| crystal | symmetry | case | functional | remark | result |
|---|---|---|---|---|---|
| Ba$_5$O$_4$S | Immm | - | ML-r2SCAN+rVV10 | - | ZPE 30 meV/atom |
| amorphous Mg23S7Se70 | - | - | ML-r2SCAN+rVV10 | a learned potential made the glass | average coordination number 3 |
| IrCr$_3$Sc$_4$ | I4/mmm | - | ML-r²SCAN | - | C$_{13}$ 65 GPa |
| CdCs$_2$SbH | P2$_1$/m | - | ML-r2SCAN+rVV10 shifted to the HSE06 gap | - | index of refraction along c at a wavelength of 589 nm 2.7 |
| RhHgSr$_2$O$_6$ | P2$_1$/c | at T = 300 K | ML-r²SCAN | - | frequency at 90% cumulative lattice thermal conductivity 204 cm^-1 |
| ScOIr$_2$Be | P4/mmm | - | ML-r²SCAN | - | highest plasma frequency ω$_p$ in any direction 6.6 eV |
| O$_2$Cd$_2$Br$_6$ | P2/c | - | ML-r2SCAN+rVV10 | - | atomic volume 28 Å³/atom |
| Ni$_4$BaO$_8$ | R$\bar{3}$m | - | ML-r2SCAN+U | - | C$_{12}$ 81 GPa |